Values estimated by a neural network for materials that may not exist:

a-Ge40Sb11Te49 / ML-r2SCAN+rVV10 (remark: a learned potential made the glass) / formation energy 0.07 eV/atom
Ca8Ti2Ag6Pd3Pt [P-4] / ML-r²SCAN / energy of formation -0.41 eV per atom
CaThNb2SiO10 [C2] / ML-r²SCAN / mean lattice thermal conductivity with one isotope of each element at 300 K by the Boltzmann equation in r2SCAN 1.99 W/(m K)
CaLa2YFe [P4/mmm], (111) surface / ML-r²SCAN / surface energy 0.77 J/m²
CaGe/H-terminated diamond(001) / ML-r2SCAN with HSE06 band edges (remark: this method failed a lab check) / electron barrier 3.39 eV
B2C2FeS2 [R3m] / ML-r2SCAN+rVV10 and HSE06 / static permittivity 11.2
MoNi4/4H-SiC(0001) / ML-r2SCAN with HSE06 band edges (remark: this method failed a lab check) / electron barrier 1.54 eV
Ba3Bi2Sn2 [C2/m] / ML-r2SCAN+rVV10 / bulk modulus 30.7 GPa
a-Si0.93Al0.07O0.207N1.172 / ML-r2SCAN+rVV10 (remark: a learned potential made the glass) / density 2.99 g/cm³
ZrHf3Cr8 [P6/mmm] / ML-r²SCAN / shear modulus 68 GPa
BiSb2Sc4Te [P2/m], (0 0 1) surface / ML-r²SCAN / surface energy 0.82 J/m²
BiMgO6Sc2 [R3], temperature: 300 / ML-r²SCAN / mean lattice thermal conductivity with one isotope of each element at 300 K by the Boltzmann equation in r2SCAN 4.9 W/(m K)
amorphous 58.7Nb2O5-41.3PbO (mol%) / ML-r2SCAN+rVV10 (remark: a learned potential made the glass) / density 5.34 g/cm³
junction between GaAs and In0.125Al0.125Ga0.75As0.875Sb0.125 (substrate: GaP(001)) / ML-HSE06+SOC (remark: this method failed a lab check) / hole barrier from the first layer into the second -0.22 eV
Mg9Sc11Zn4 [R3m] / ML-r²SCAN / bulk modulus 55 GPa
a-HfO2 with an AlFe overlayer, with 7 O/nm² at the interface / ML-r²SCAN (remark: a learned potential made the glass) / unrelaxed work of separation 3.28 J/m²